Mg$_{3}$Sc$_{4}$In$_{2}$ (P$\bar{3}$m1, trigonal) by ML-r2SCAN → unscreened plasma energy of the conduction electrons 2.40 eV
Ba5AuSb3 (P63/mcm) by ML-r2SCAN → universal anisotropy index (5G_V/G$_{R}$ + K$_{V}$/K$_{R}$ − 6) 0.172
Sr$_{3}$SnMo$_{3}$Se$_{12}$S$_{4}$ (P1, triclinic) by ML-r²SCAN+rVV10 and r²SCAN → longitudinal piezoelectric e constant maximised over direction 0.30 C/m2
HfSe$_{2}$(0001) (P$\bar{3}$m1)/BaAgP(11$\bar{2}$0) (P6$_{3}$/mmc) interface, coincidence cell 3 by ML-r²SCAN+rVV10 → interface dipole potential step ΔV 1.69 eV
Cr$_{3}$Sn$_{3}$As$_{2}$S$_{4}$O$_{12}$ (C2/m, monoclinic) by ML-r²SCAN+U and HSE06 → index of refraction 2.15
Mg6Sb2PN (Fm-3m) by ML-r²SCAN + spin-orbit coupling → r2SCAN E$_{g}$ w/ SOC 0.97 eV
TaS$_{2}$(0001) (P6$_{3}$/mmc)/Rh$_{2}$P(100) (Fm$\bar{3}$m) interface by ML-r²SCAN+rVV10 → d$_{min}$ (film–substrate) 2.32 Å
SrAu$_{3}$S$_{3}$ (R$\bar{3}$, rhombohedral) by ML-r2SCAN → imaginary part of the interband dielectric function at 1.5 eV 2.11